Predictions of a model fitted to DFT for real and hypothetical materials.

NiMgSrGe2 [P-1, triclinic] by ML-r²SCAN → Young modulus 103 GPa
VSc2SiSe [P4/mmm, tetragonal] by ML-r²SCAN → stiffness coefficient c11 173 GPa
Co5GaSr2 [I4mm, tetragonal] by ML-r2SCAN+rVV10 → ε″ (interband, 5 eV) 4.25
Ta2C/AlAs (001) metal-semiconductor junction by ML-r2SCAN with HSE06 band edges (remark: this method failed a lab check) → Schottky barrier height for holes 1.29 eV
K (110)–scheelite-type CaMoO4 (112) interface by ML-r2SCAN+rVV10 (remark: this method failed a lab check) → Wad (capped at 2γ_metal) 0.262 J/m^2
C4H4IN3 [Cmce] by ML-r2SCAN+rVV10 → E(VB) − E(VB−1) 0.002 eV
Al2InTi3N2 [P3m1, trigonal] by ML-r²SCAN → electronic DOS g(EF) 0.444 per eV per atom
N₅₁Si₃₁B₁₈ glass (2.854 g/cc) by ML-r2SCAN+rVV10 (remark: a learned potential made the glass) → avg. bond length 1.697 angstrom
NbFrN2 [I-42d, tetragonal] by ML-HSE06 → predicted SOC-corrected minimum direct gap 2.74 eV
LaPtSb [P63/mmc] by ML-r2SCAN+rVV10 → shear wave velocity 1.94 km/s
Pb2AlHf5 [I4/mcm, tetragonal] by ML-r²SCAN → spectral width of the hyperbolic regime 0.000 eV
CeCaSr2O4 [P2/m, monoclinic] by ML-r²SCAN → ε″ (interband, 1 eV) 2.77